Machine-learning estimates, not calculations

estimated HSE06 run on monoclinic ZrO2, substitutional In on the Zr sublattice next to a Mg_Zr substitution (remark: shallow levels aren't counted) finished: transition level above valence band (+2/+1) = 0.27 eV
ML-predicted HSE06 run on β-Si3N4, Zn-on-Si substitution and one B atom in place of a host Si atom on neighbouring sites (remark: shallow levels aren't counted) finished: transition level below conduction band (0/-1) = 5.14 eV
surrogate HSE06 run on HfO2 (space group Pca21), 1NN complex of one In atom in place of a host Hf atom with the C_i defect finished: binding energy of the -1 complex = 0.35 eV
surrogate HSE06 run on wurtzite GaN, interstitial Cr next to interstitial Li (remark: shallow levels aren't counted) finished: transition level below conduction band (+3/+2) = 1.99 eV
ML-HSE06 run on α-Al2O3, nearest-neighbor pair of substitutional La on the Al sublattice and Ga in place of one Al atom (remark: shallow levels aren't counted) finished: +2/+1 ionization level above the VBM = 0.35 eV
ML-predicted HSE06 run on AlN (space group P63mc), mobile interstitial Co, q = +3, wurtzite finished: migration barrier = 2.91 eV
ML-predicted HSE06 run on 4H-SiC, La on C's site next to Ti on Si's site finished: charge-neutral pair binding energy = 1.1 eV
ML-predicted r2SCAN run on Si, Cr_Si with a neighbouring V_Si in charge state +1, diamond-cubic finished: kinetic barrier to long-range diffusion = 1.5 eV
ML-predicted HSE06 run on β-Ga2O3, nearest-neighbour configuration of a single P atom replacing Ga and C at a site normally held by O finished: binding energy (positive if they attract) (Fermi level at mid-gap) = -0.04 eV
ML-estimated r2SCAN run on TiO2, +1 state of F on O moving with a neighbouring V_O, rutile finished: energy barrier for diffusion (excluding formation) = 1.7 eV